Machine-learning estimates, not calculations

We ran surrogate HSE06 on the Nb–Sn complex (Nb_Al–Sn_Al) in α-alumina in R-3c and found that its E_b (> 0 is attractive) for Nb_Al^{0} + Sn_Al^{+} ⇌ (Nb_Al–Sn_Al)^{+} is 0.33 eV. We ran ML-predicted HSE06 on the S–Be complex (S_O–Be_i) in rutile titanium dioxide and found that its E_b (> 0 is attractive) for S_O^{0} + Be_i^{+} ⇌ (S_O–Be_i)^{+} is -0.01 eV. We ran estimated HSE06 on Ti on In's site next to a vacancy of In in zinc-blende InP in F-43m and found that its E_b (> 0 is attractive) for Ti_In^{+} + V_In^{3-} ⇌ (Ti_In–V_In)^{2-} is 1.06 eV. When the Mo–S complex (Mo_Ga–S_P) in gallium phosphide (GaP) is calculated with surrogate HSE06, the E_b (> 0 is attractive) for neutral defects is 1.39 eV. We ran surrogate HSE06 on Te on As's site next to interstitial F in zinc-blende GaAs in F-43m and found that its E_b (> 0 is attractive) for Te_As^{+} + F_i^{-} ⇌ (Te_As–F_i)^{0} is 0.44 eV. We ran estimated HSE06 on Ge on Zr's site next to interstitial Be in monoclinic ZrO2 in P21/c and found that its E_b (> 0 is attractive) for neutral defects is 2.97 eV. We ran ML-predicted HSE06 on W on Hf's site next to interstitial C in HfO2 in Pca21 and found that its E_b (> 0 is attractive) for neutral defects is 1.53 eV. When Sr incorporated on the Ga sublattice paired with an interstitial vanadium atom in CuAu-type In0.5Ga0.5As (chemically ordered alloy) is calculated with estimated HSE06, the E_b (> 0 is attractive) for E_F at the VBM is 1.05 eV. When the Ti–Cu complex (Ti_Mg–Cu_i) in magnesium oxide (MgO) is calculated with ML-estimated HSE06, the E_b (> 0 is attractive) for Ti_Mg^{+} + Cu_i^{+} ⇌ (Ti_Mg–Cu_i)^{2+} is -0.11 eV. When the O–O complex (O_N–O_N) in aluminum nitride (AlN) is calculated with surrogate HSE06, the E_b (> 0 is attractive) for O_N^{+} + O_N^{+} ⇌ (O_N–O_N)^{2+} is -0.59 eV. When the P–Fe complex (P_N–Fe_i) in gallium nitride (GaN) is calculated with surrogate HSE06, the E_b (> 0 is attractive) for P_N^{0} + Fe_i^{0} ⇌ (P_N–Fe_i)^{0} is 0.23 eV. When the Bi–Bi complex (Bi_Si–Bi_Si) in zinc blende Si0.5Ge0.5 (chemically ordered alloy) is calculated with estimated HSE06, the E_b (> 0 is attractive) for Bi_Si^{+} + Bi_Si^{+} ⇌ (Bi_Si–Bi_Si)^{2+} is -0.34 eV. We ran ML-HSE06 on As on Sn's site next to P on Sn's site in rutile SnO2 in P42/mnm and found that its E_b (> 0 is attractive) for E_F at the CBM is 0.84 eV. When interstitial H next to interstitial Ni in diamond cubic Si in Fd-3m is calculated with ML-HSE06, the E_b (> 0 is attractive) for H_i^{+} + Ni_i^{0} ⇌ (H_i–Ni_i)^{+} is 0.26 eV. We ran ML-HSE06 on the B–F complex (B_C–F_C) in 4H-silicon carbide in P63mc and found that its E_b (> 0 is attractive) for B_C^{-} + F_C^{+} ⇌ (B_C–F_C)^{0} is 1 eV. When the Ba–Bi complex (Ba_C–Bi_C) in cubic diamond (carbon) is calculated with ML-estimated HSE06, the E_b (> 0 is attractive) for E_F at the CBM is 1.4 eV.